At the ML-r²SCAN+rVV10 level, La2Mn3Mo3O18 (R-3c) shows a K$_{0}$ of 92 GPa.
According to ML-r²SCAN with hybrid band edges, amorphous N$_{2}$O$_{5}$/monolayer MoS$_{2}$ (remark: a learned potential made the glass; this method failed a lab check) has an electron injection barrier of 1.62 eV.
At the ML-r²SCAN+rVV10 level, MgIn$_{4}$As$_{4}$Se (R3m, #160) shows a ΔH$_{f}$ of -0.53 eV per atom.
According to ML-r²SCAN+rVV10, amorphous B$_{0.56}$Si$_{0.35}$P$_{0.09}$O$_{x}$ (remark: a learned potential made the glass) has a ΔE$_{form}$ of -2.66 eV per atom.
According to ML-r²SCAN+rVV10, hexagonal SrAg$_{5}$(10$\bar{1}$0) deposited on CuYS$_{2}$(110) [I$\bar{4}$2d], lattice match 2 (remark: this method failed a lab check) has an interface separation energy of 1.07 J m-2.
At the ML-DFT-r2SCAN level, BeB$_{3}$As$_{3}$Se (010) (Pmn2$_{1}$, #31) shows an ionization potential of 4.96 eV.
At the ML-HSE06+SOC level, the In$_{0.5625}$Al$_{0.4375}$As$_{0.875}$Sb$_{0.125}$–Al$_{0.5}$Ga$_{0.5}$As$_{0.4375}$Sb$_{0.5625}$ heterointerface on MgSe$_{0.1875}$Te$_{0.8125}$(110) (remark: this method failed a lab check) shows a conduction band offset E$_{c}$(second layer) − E$_{c}$(first layer) of 0.47 eV.
At the ML-DFT-r2SCAN level, amorphous Hf-Al-O-N (cation ratio Hf:Al = 75:25, N/(N+O) = 0.17) (remark: a learned potential made the glass) shows a static relative permittivity ε$_{r}$ of 18.5.
At the ML model of a dielectric-dependent hybrid+SOC level, the β-Al$_{x}$In$_{1-x}$GaO$_{3}$ (x = 0.75)–β-(Al$_{x}$In$_{1-x}$)$_{2}$O$_{3}$ (x = 0.75) heterointerface on β-Al$_{0.75}$In$_{0.25}$GaO$_{3}$($\bar{2}$01) (remark: this method failed a lab check) shows a conduction band offset E$_{c}$(second layer) − E$_{c}$(first layer) of 0.49 eV.
According to ML-DFT-r2SCAN, Pb3Si on amorphous SiO2 (remark: a learned potential made the glass) has an unrelaxed interfacial separation energy per unit area of 0.10 J m-2.
At the ML-r²SCAN+U level, Ce$_{2}$In$_{3}$Fe$_{2}$Cu$_{6}$Sn$_{3}$O$_{24}$ (P1, #1) (remark: without LO-TO splitting) shows a highest Γ-point phonon frequency of 673 1/cm.
According to ML-DFT-r2SCAN, amorphous Sc$_{0.38}$Zn$_{0.32}$Ge$_{0.3}$O$_{x}$ (remark: a learned potential made the glass) has a static relative permittivity ε$_{r}$ of 14.0.
At the ML-DFT-r2SCAN level, CoRuRh (Cmcm, #63) shows a ΔH$_{f}$ of 0.09 eV per atom.
At the ML-DFT-r2SCAN level, Mg2Al3Cd6GaSb4S24 (Fm-3m) (remark: without LO-TO splitting) shows a highest Γ-point phonon frequency of 414 1/cm.
According to ML-r²SCAN+rVV10 with HSE06 band edges, a Mg(0001)/Mg$_{2}$SiO$_{4}$(100) (olivine type) stack has an electron barrier height of 2.28 eV.
At the ML-HSE06 on a learned potential's paths level, O migration by the vacancy mechanism in TiO2 (C2/c) (charge: -2, path: the easiest) shows a diffusion energy barrier of 0.66 eV.
According to an ML model of the study of adsorption in HSE06 (starting from r²SCAN+rVV10's structures), Sc$_{4}$Se$_{3}$S (201) (Cmmm, #65) has an adsorption energy E$_{ads}$ of CO calculated with the HSE06 hybrid functional of -0.79 eV.
According to ML-r²SCAN+rVV10 with HSE06 band edges, a cerium-for-magnesium substitution in Ca$_{2}$MgAs$_{2}$ (Cmc2$_{1}$, #36) (at the allowed chemical potentials that minimize its formation energy) (remark: further charges may be stable) has an E$_{form}$ (E$_{F}$ at midgap) of 1.09 eV.
According to ML-r²SCAN+U and HSE06, La$_{2}$NiThO$_{6}$ (P2$_{1}$/c, #14) has a high-frequency relative permittivity of 4.35.
At the ML-DFT-r2SCAN level, Rh3Mg on amorphous HfO2 with 7 O/nm² between them (remark: a learned potential made the glass; this method failed a lab check) shows an effective metal work function of 4.97 eV.
According to ML-DFT-HSE06, amorphous Ge–Te–S (36 at.% Ge, 20 at.% Te and 44 at.% S) (remark: a learned potential made the glass) has a predicted energy gap excluding band tails of 1.96 eV.
At the ML-DFT-r2SCAN level, Y4LuSc3O12 (P63cm) shows a high-frequency relative permittivity of 3.99.
According to ML-DFT-r2SCAN, SnGe$_{2}$O$_{6}$ (P$\bar{6}$2m, #189) has an ε(0) of 7.7.
At the ML-DFT-r2SCAN level, Na$_{2}$(O$_{2}$)F$_{2}$ (11$\bar{1}$) (C2/m, #12) (from the bulk band edges) shows an ionization potential of 5.58 eV.
At the ML-DFT-r2SCAN level, BaY$_{2}$Au$_{4}$ (P1, #1) shows a K$_{0}$ of 63 GPa.
According to ML-DFT-HSE06, PrAgBiPS6 (R3) (remark: 4f levels left out) has a predicted energy gap of 2.41 eV.
According to ML-DFT-HSE06, Pd$_{8}$SbSe$_{2}$ (C2/m, #12) has a predicted energy gap of 0.00 eV.
According to ML-r²SCAN+rVV10 with HSE06 band edges, the rhombohedral InSe(0001)/trigonal Si$_{3}$N$_{4}$(10$\bar{1}$0) heterointerface has a valence band offset E$_{v}$(film) − E$_{v}$(substrate) of 0.47 eV.
At the ML-r²SCAN+rVV10 with HSE06 band edges level, the rhombohedral RbLuS$_{2}$(0001)/rhombohedral NiTiO$_{3}$(0001) heterointerface shows a valence band offset E$_{v}$(film) − E$_{v}$(substrate) of 2.36 eV.
At the ML-DFT-r2SCAN level, amorphous Ga$_{0.55}$Ge$_{0.28}$In$_{0.09}$Sn$_{0.08}$O$_{x}$ (remark: a learned potential made the glass) shows a static relative permittivity ε$_{r}$ of 11.1.
At the ML-DFT-r2SCAN level, the neutral nickel vacancy in Zn$_{17}$Fe$_{2}$CuNiSn (Cm, #8) (μ_Ni at the Ni-rich limit) shows an energy of formation of 0.92 eV.
According to ML-DFT-r2SCAN, AgGeF$_{3}$ (Pnma, #62) has a G of 7.9 GPa.